In place of calculations or measurements, all entries below give a machine-learned model's estimate of what the named method would yield. Some random noise has been added.

Going by ML-predicted HSE06, the neutral-pair binding energy (positive when the pair is more stable than its separate neutral parts) for the 1NN complex of an added Ru atom on top of the layer with a single H adatom in ML MoSe2 should be 1.6 eV.
The value we adopt for the ML-predicted HSE06 binding energy (positive if they attract) (between neutral defects) of Cr on Ge's site next to S on O's site in alpha-quartz GeO2 (P3121) is about 0.61 eV.
For vanadium on the Te sublattice adjacent to a single In atom replacing Te in ML MoTe2, the binding energy (drop in energy from two distant neutral defects to one neutral pair) expected from ML-predicted HSE06 is 0.79 eV.
The pairing energy for neutral defects (positive = bound) that ML-predicted HSE06 assigns to the vanadium interstitial complexed with lithium incorporated on the tin sublattice in rutile tin dioxide is 9.0 eV.
The ML-predicted HSE06 result for the binding energy (positive if they attract) (between neutral defects) of an Ag substitutional on Ce next to a vacancy on the O sublattice in ceria (CeO₂) is 3.5 eV.
Within the ML-predicted HSE06 approximation, the association energy (neutral pair from neutral constituents, positive if bound) for Mnᵢ–Sc_In in bixbyite indium(III) oxide (Ia3̄) takes the value about 0.7 eV.
In the ML-predicted HSE06 description of Fe on In's site next to Ni on In's site in CuAu-I ordered InGaAs2 (P-4m2, an ordered alloy), the binding energy (positive if they attract) (between neutral defects) is about 0.42 eV.
The association energy (neutral defects, positive means attraction) obtained with ML-predicted HSE06 for the F-Mo pair (FO–MoBe) in wurtzite beryllia is 0.9 eV.
